These calculated values have been blurred a little, so none is exact

Formula; Case; Theory; Binding energy of the 0 complex [eV]
4H-SiC; Mg on Si's site next to Ti on Si's site; approximate HSE06; -0.26